| Crystal | Functional | Remark | Result |
|---|---|---|---|
| β-Al1.25In0.25Ga0.5O3/β-(AlxIn1−x)2O3 (x = 0.75) heterojunction grown on β-Al1.25Ga0.75O3(−201) | an ML model of a dielectric-dependent hybrid+SOC | this method failed a lab check | Ev(β-Al1.25In0.25Ga0.5O3) - Ev(β-Al1.5In0.5O3) -0.10 eV |
| β-Al0.5In0.25Ga1.25O3/β-(AlxGa1−x)2O3 (x = 0.375) heterojunction grown on β-Al1.5In0.25Ga0.25O3(001) | an ML model of a dielectric-dependent hybrid+SOC | this method failed a lab check | Ev(β-Al0.5In0.25Ga1.25O3) - Ev(β-Al0.75Ga1.25O3) 0.16 eV |